tetragonal AlSn₃Ni₄ [P4/mmm] by ML-DFT (r2SCAN) → DOS at E_F with SOC 0.410 per eV per atom
tetragonal Zn₂HfGa₃ [P4/mmm] by ML-DFT (r2SCAN) → DOS at E_F with SOC 0.281 per eV per atom
La2MgAg4Bi3 [P-4m2] by ML-DFT (r2SCAN) → DOS at E_F with SOC 0.283 per eV per atom
monoclinic Co₂Ho₁₀Ac₃Li₆Sb₁₀ [Cm] by ML-r2SCAN+rVV10 → DOS at E_F with SOC 0.251 per eV per atom
hexagonal RuIr₆MnC [P6̄m2] by ML-DFT (r2SCAN) → DOS at E_F with SOC 0.75 per eV per atom
tetragonal Ba₉Zn₂As₁₂Pd₄Pt₆ [I4/mcm] by ML-DFT (r2SCAN) → DOS at E_F with SOC 0.389 per eV per atom
Sr3BiO6 [R-3] by ML-DFT (r2SCAN) → DOS at E_F with SOC 0.69 per eV per atom
tetragonal KRbSi₂AgSn₃Bi₂ [I4̄m2] by ML-r2SCAN+rVV10 → DOS at E_F with SOC 0.236 per eV per atom
monoclinic Sc₅AsSe₅ [C2/m] by ML-r2SCAN+rVV10 → DOS at E_F with SOC 0.338 per eV per atom
orthorhombic PtCoScV [Pmmm] by ML-DFT (r2SCAN) → DOS at E_F with SOC 0.528 per eV per atom
cubic CuAgPdTi [F4̄3m] by ML-DFT (r2SCAN) → DOS at E_F with SOC 0.69 per eV per atom
tetragonal Sn₂AgMg₉ [P4/mmm] by ML-DFT (r2SCAN) → DOS at E_F with SOC 0.350 per eV per atom